These calculated values have been blurred a little, so none is exact.

Using approximate r2SCAN meta-GGA, we find that the segregation energy from bulk Si for the F interstitial at the interface between Ge and the Si(111) substrate (sheet concentration of 1.95×10¹⁴ atoms/cm²) (remark: another sort of site lies lower) is 0.02 eV.
Note on the Sb2Te3(0001) [R-3m]/CaWO4(001) [I4_1/a] heterojunction: conduction band offset E_c(film) − E_c(substrate) with approximate r2SCAN+rVV10 with HSE06 band edges is -1.2 eV.
For reference, the approximate r2SCAN meta-GGA energy difference ΔE (Ga site in the bulk-like region of In0.25Ga0.75As minus main interfacial site) for substitutional Mn on the Ga or In site at the In0.25Ga0.75As/GaAs(001) heterointerface (sheet concentration of 1.56×10¹⁴ atoms/cm²) is about -0.09 eV.
For the 3D migration barrier for Sn interstitial migration in GaSb (F-43m, no. 216, zinc-blende, 2+ charge state), the approximate HSE06 hybrid DFT value is about 1.50 eV.
With the approximate HSE06 hybrid DFT functional, the pairing energy (isolated defects minus complex) for neutral defects for Ta_Hf-N_i in baddeleyite-type HfO2 (remark: Ta_Hf–N_i can rearrange into a lower defect; N_i can rearrange into a lower defect) works out to about 2.71 eV.
The approximate HSE06 hybrid DFT result for the dopant energy at the interface relative to that in bulk Si0.5Ge0.5 of Tl substituting for Ge or Si at the Si0.5Ge0.5/Si(110) heterointerface (sheet concentration of 1.19×10¹⁴ atoms/cm²) (remark: the alloy is an ordered stand-in) is 0.08 eV.
